Estimated by a model fitted to DFT

[ML-predicted r2SCAN+rVV10] La (001) bonded to B-terminated TaB2 (0001) (aluminium diboride structure) (remark: this method has passed no lab check, and failed one on pairs that react): ideal work of separation = 3.65 J m-2
[ML-predicted r2SCAN+rVV10] cubic SrN2O6 (110) grown on B3 BeTe (110): ideal work of separation = 0.41 J m-2
[ML-predicted r2SCAN+rVV10] Cmcm HfGe2(010) on Im-3m Nb(110): ideal work of separation = 4.28 J m-2
[ML-predicted r2SCAN+rVV10] cubic YIr2 (100) grown on orthorhombic HfSi (210): ideal work of separation = 3.77 J m-2
[ML-predicted r2SCAN+rVV10] Mg (0001) bonded to CaCO3 (10−14) (calcite structure) (remark: this method failed a lab check: a work of adhesion's change between two substrates): ideal work of separation = 0.46 J m-2
[ML-predicted r2SCAN+rVV10] B1 LaBi (100) grown on hexagonal Tb (10-11): ideal work of separation = 1.49 J m-2
[ML-predicted r2SCAN+rVV10] C2/c V2Se9(110) on Pnnm InS(101): ideal work of separation = 0.36 J m-2
[ML-predicted r2SCAN+rVV10] orthorhombic Cr3C2 (001) grown on cubic YP (100): ideal work of separation = 2.64 J m-2
[ML-predicted r2SCAN+rVV10] cubic RuAl (111) grown on Co2Si-type Ni2Ge (101): ideal work of separation = 4.25 J m-2
[ML-predicted r2SCAN+rVV10] cubic LaSe (100) grown on tetragonal YSi2 (101): ideal work of separation = 1.33 J m-2
[ML-predicted r2SCAN+rVV10] R-3m LiRhO2(10-14) on Fd-3m ZnGa2O4(100): ideal work of separation = 1.58 J m-2
[ML-predicted r2SCAN+rVV10] body-centered cubic Li (111) grown on orthorhombic NiSi (001): ideal work of separation = 2.44 J m-2